Surrogate-model predictions

Compound & Space group & Case & Theory & Result \\
\hline
monoclinic hafnium dioxide & - & $\mathrm{Al_{Hf}}$–$\mathrm{I_{O}}$ pair & ML-predicted HSE & binding energy (positive if they attract) (Al_Hf(-1) + I_O(+3) → Al_Hf–I_O(+2)) 2.9 eV \\
zinc-blende gallium(III) phosphide & #216 & $\mathrm{In_{Ga}}$–$\mathrm{Ni_{i}}$ pair & ML-predicted HSE & binding energy (positive if they attract) (between neutral defects) 0.1 eV \\
rhombohedral lanthanum aluminum oxide & - & $\mathrm{Y_{Al}}$–$\mathrm{C_{i}}$ pair & ML-predicted HSE & binding energy (positive if they attract) (Y_Al(0) + C_i(0) → Y_Al–C_i(0)) 0.37 eV \\
h-BN & - & Cu substituting for B next to Si substituting for B & ML-estimated HSE & binding energy (positive if they attract) (Cu_B(-2) + Si_B(-1) → Cu_B–Si_B(-3)) -0.21 eV \\
cubic boron arsenide & - & $\mathrm{Ge_{B}}$–$\mathrm{Ni_{i}}$ pair & surrogate HSE & binding energy (positive if they attract) (Fermi level at the conduction band's bottom) -0.05 eV \\
IGZO (InGaZnO$_{4}$) & #10 & $\mathrm{Ca_{Zn}}$–$\mathrm{Y_{Ga}}$ pair, long-range-ordered alloy & surrogate HSE & binding energy (positive if they attract) (Ca_Zn(0) + Y_Ga(+1) → Ca_Zn–Y_Ga(+1)) 0.1 eV \\
ZB gallium(III) arsenide & - & $\mathrm{Li_{i}}$–$\mathrm{Li_{i}}$ pair & ML-predicted HSE & binding energy (positive if they attract) (Li_i(+1) + Li_i(+1) + 2 e⁻ → Li_i–Li_i(0)) -0.12 eV \\
zinc-blende gallium antimonide & #216 & $\mathrm{K_{Ga}}$–$\mathrm{Mn_{i}}$ pair & surrogate HSE & binding energy (positive if they attract) (Fermi level at the valence band's top) 0.72 eV \\